Machine-learning estimates, not calculations

formula	functional	remark	work of separation W_sep [J/m2]
ScS (100) (Fm-3m)/Bi2Al4O9 (010) (Pbam) interface	ML-r²SCAN+rVV10	this method failed a lab check: work of separation	0.54
P63/mmc PtSn(10-10) on P-3m1 PtSe2(0001)	ML-r²SCAN+rVV10	-	0.62
LaPb3 (100) (Pm-3m)/MgCu2 (100) (Fd-3m) interface	ML-r²SCAN+rVV10	-	2.04
AgGaTe2 (101) (I-42d)/ZrSe3 (001) (P21/m) interface	ML-r²SCAN+rVV10	-	0.24
Ir3Si4 (100) (Pnma)/PrHg (110) (Pm-3m) interface	ML-r²SCAN+rVV10	-	2.56
SrPd2 (100) (Fd-3m)/AlTi4N3 (0001) (P63/mmc) interface	ML-r²SCAN+rVV10	-	3.35
CaNb2O4 (100) (Pbcm)/GaAs (110) (F-43m) interface	ML-r²SCAN+rVV10	-	0.96
Ni3Ge (111) (Pm-3m)/CaF2 (111) (Fm-3m) interface	ML-r²SCAN+rVV10	this method failed a lab check: work of separation	0.43
P-421m BaS3(101) on Cmcm La3TaO7(110)	ML-r²SCAN+rVV10	-	1.28
WB (001) (I41/amd)/InAs (110) (F-43m) interface	ML-r²SCAN+rVV10	this method failed a lab check: work of separation	1.54
FeAl6 (100) (Cmcm)/NiAs (10-10) (P63/mmc) interface	ML-r²SCAN+rVV10	-	2.23
Fm-3m Ca(111) on Pm-3m NdCd(100)	ML-r²SCAN+rVV10	-	1.54
ZrW2 (111) (Fd-3m)/WTe2 (001) (Pmn21) interface	ML-r²SCAN+rVV10	-	1.93
Nb3Sn (100) (Pm-3n)/PdCu3 (100) (Pm-3m) interface	ML-r²SCAN+rVV10	-	3.64
P4/mmm TiAl(001) on Cmcm CaTi2O4(010)	ML-r²SCAN+rVV10	-	3.63
YGe3 (010) (Cmcm)/Sr2SnS4 (010) (Ama2) interface	ML-r²SCAN+rVV10	this method failed a lab check: work of separation	1.36
TiAl3 (001) (I4/mmm)/AgScSe2 (10-14) (P-3m1) interface	ML-r²SCAN+rVV10	this method failed a lab check: work of separation	1.92
NdZn (100) (Pm-3m)/AgGaTe2 (110) (I-42d) interface	ML-r²SCAN+rVV10	this method failed a lab check: work of separation	1.92
TaAs (001) (I41md)/YGe3 (001) (Cmcm) interface	ML-r²SCAN+rVV10	-	3.34
Cd (0001) (P63/mmc)/BaMg2As2 (0001) (P-3m1) interface	ML-r²SCAN+rVV10	this method failed a lab check: work of separation	0.77
SrHfO3 (010) (Pnma)/PtS2 (0001) (P-3m1) interface	ML-r²SCAN+rVV10	-	0.59
AlInAs2 (001) (P-4m2) [zincblende (100)]/MgO (100) (Fm-3m) interface	ML-r²SCAN+rVV10	-	0.65
LuS (100) (Fm-3m)/KMgF3 (110) (Pm-3m) interface	ML-r²SCAN+rVV10	this method failed a lab check: work of separation	1.1
RbNdSe2 (0001) (R-3m)/Rb2P3 (111) (Fmmm) interface	ML-r²SCAN+rVV10	-	0.3